Surrogate-model predictions

ML-predicted r²SCAN+rVV10 run on BiCuS2(001) (Pnma) covered by BaAgSb(10-10) (P6_3/mmc) finished: work of separation = 0.81 J/m²
ML-predicted r²SCAN+rVV10 run on Li3Sb(100) (Fm-3m) covered by Ta2Se(001) (P4/nmm) (remark: this method failed a lab check: work of separation) finished: work of separation = 0.56 J/m²
ML-predicted r²SCAN+rVV10 run on Pm-3n Nb3Sn(100) on Cmcm InPO4(112) (remark: this method failed a lab check: work of separation) finished: work of separation = 2.13 J/m²
ML-predicted r²SCAN+rVV10 run on Im-3m Ra(110) on P63/mmc Hf(10-10) finished: work of separation = 1.51 J/m²
ML-predicted r²SCAN+rVV10 run on I41/amd WB(001) on P-62m TaN(11-20) finished: work of separation = 2.54 J/m²
ML-predicted r²SCAN+rVV10 run on BaCu4S3(021) (Cmcm) covered by Mo3B2(100) (P4/mbm) (remark: this method failed a lab check: work of separation) finished: work of separation = 2.39 J/m²
ML-predicted r²SCAN+rVV10 run on MoSi2(001) (I4/mmm) covered by Yb(110) (Fm-3m) finished: work of separation = 2.42 J/m²
ML-predicted r²SCAN+rVV10 run on ScCl3(0001) (R-3) covered by Tb(0001) (P6_3/mmc) (remark: this method failed a lab check: work of separation) finished: work of separation = 0.89 J/m²